Approximate values from a learned model for real and hypothetical materials (not simulated directly)

Br13FNb6 (Aea2), (010) facet | ML-DFT-r2SCAN | ionization energy: 5.26 eV
Zr3Zn4Ga6NiRu2 (I4/mmm), Zr and Ga on each other's sites, charge: 0 | ML-DFT-r2SCAN | energy to exchange two nearby atoms: 1.60 eV
FeRhGe (Pnma) | ML-DFT-r2SCAN | phonon-limited resistivity at 300 K: 44.7 μΩ cm
CdS2Sr (P63mc) | ML-r2SCAN+rVV10 | mean lattice thermal conductivity with one isotope of each element at 300 K by the Boltzmann equation in r2SCAN: 2.95 W/(m K)